# Surrogate-model predictions

[ML-hybrid DFT (HSE06)] LaAlH [Cmcm]: predicted band gap = 0.00 eV
[ML-hybrid DFT (HSE06)] TcNF4 [I4]: predicted band gap = 3.60 eV
[ML-hybrid DFT (HSE06)] C16H11N3O2 [P-1]: predicted band gap = 3.01 eV
[ML-hybrid DFT (HSE06)] TlSc3S5 [C2/m]: predicted band gap = 2.24 eV
[ML-hybrid DFT (HSE06)] Cs3TaTe4 [I-43m]: predicted band gap = 2.27 eV
[ML-hybrid DFT (HSE06)] SbRh3S6 [Cmmm]: predicted band gap = 0.00 eV
[ML-hybrid DFT (HSE06)] Cs2USnSe4 [P2/m]: predicted band gap = 1.70 eV
[ML-hybrid DFT (HSE06)] Cu9Hg3SnBi3S13 [R3]: predicted band gap = 1.13 eV